Machine-learning estimates, not calculations

{"formula": "baddeleyite-type hafnium oxide", "case": "interstitial cobalt paired with a strontium substitutional on hafnium", "xc": "estimated hybrid DFT (HSE06)", "remark": "shallow levels aren't counted", "double acceptor level (2-/-) above E_v [eV]": 4.52}